Q: What does ML-DFT-r2SCAN give for Ta₃Au on top of AlAs(110)?
A: The interfacial energy is 1.11 J/m².

Task: estimate the ML-DFT-r2SCAN result for Au₂Ga on top of AlGaAs₂(001).
Answer: interfacial energy 0.48 J/m²

Task: estimate the ML-DFT-r2SCAN result for Zr₃Ir on top of AlGaAs₂(110).
Answer: interfacial energy -0.14 J/m²

Task: estimate the ML-DFT-r2SCAN result for OsB2 on AlN(000-1).
Answer: interfacial energy 2.35 J/m²

Q: What does ML-DFT-r2SCAN give for TaNi2Ga on Si(110), with segregated Sn?
A: The interfacial energy is 0.60 J/m².

Task: estimate the ML-DFT-r2SCAN result for Hf5Si3 on CdZnTe2(110).
Answer: interfacial energy 0.80 J/m²

Q: What does ML-DFT-r2SCAN give for Nb₅Te₄ on top of Si(001), with segregated O?
A: The interfacial energy is -0.12 J/m².

Q: What does ML-DFT-r2SCAN give for Sc2Sb on 6H-SiC(0001)?
A: The interfacial energy is 1.28 J/m².